Approximate values from a learned model for real and hypothetical materials (not first-principles results).

RuKCl6 (R-3)
functional: ML-DFT-HSE06
predicted electronic band gap: 1.73 eV

Zr4GeGa7 (P-1), neutral Zr vacancy, Zr-rich
functional: ML-DFT-r2SCAN
formation energy E_f: 2.41 eV

HfGe2/InAs(100) Schottky contact
functional: ML-DFT-r2SCAN
interfacial energy γ: 0.09 J m⁻²

Al2TiS5 (Cmcm), at 300 K
functional: ML-DFT-r2SCAN
κL (isotopically pure): 4.9 W m⁻¹ K⁻¹

amorphous Si0.92Sc0.08O1.354N0.404
functional: ML-DFT-HSE06
remark: a learned potential made the glass
predicted band gap (tail states included): 4.54 eV

β-AlxIn1−xGaO3 (x = 0.75)/β-(AlxGa1−x)2O3 (x = 0.75) heterostructure on a (001) β-Al2O3 substrate
functional: an ML model of a dielectric-dependent hybrid + SOC
remark: this method failed a lab check
Ev(β-Al0.75In0.25GaO3) - Ev(β-Al1.5Ga0.5O3): 0.36 eV

InK15S2Cl14(110) slab (P4/mnc), from the bulk band edges
functional: ML-DFT-HSE06
ionization energy: 4.53 eV

Ba2CaP4 (Fdd2), neutral Ba vacancy, Ba-rich
functional: ML-r²SCAN+rVV10
formation energy E_f: 4.73 eV

GdB2 on SiGe(001)
functional: ML-DFT-r2SCAN
interfacial energy γ: 0.58 J m⁻²

Nb7Ge3 (P6_3/mmc)
functional: ML-DFT-r2SCAN
electrical resistivity at 300 K: 104 μΩ·cm

CoBaOS(041) slab (Cmcm)
functional: ML-DFT-r2SCAN
specific surface energy: 0.65 J m⁻²

amorphous Na–Nb–Ti–Mg–O (33.3 at.% Na, 10.3 at.% Nb, 3.4 at.% Ti, 2 at.% Mg and 51.1 at.% O)
functional: ML-r²SCAN with HSE06's shift
remark: a learned potential made the glass; this method failed a lab check
predicted Tauc gap energy ET: 4.50 eV

C10H12CuN2O8Cr2 (P21/c)
functional: ML-r²SCAN+rVV10
E_f: -0.64 eV atom⁻¹

Al0.6875Ga0.3125As0.1875Sb0.8125/InxGa1−xSb (x = 0.4375) heterostructure on a (110) In0.3125Ga0.6875Sb substrate
functional: ML-HSE06 + SOC
remark: this method failed a lab check
Ec(In0.4375Ga0.5625Sb) - Ec(Al0.6875Ga0.3125As0.1875Sb0.8125): -0.39 eV

Hg2MgSe3 (Imm2), H interstitial (H_i)
functional: ML-DD-RSH-CAM
remark: further charges may be stable
ε(0/1+) − Ev: 1.32 eV

amorphous Cu75Ti19Si6 oxide
functional: ML-r²SCAN+rVV10
remark: a learned potential made the glass
mass density (ρ): 5.05 g/cm³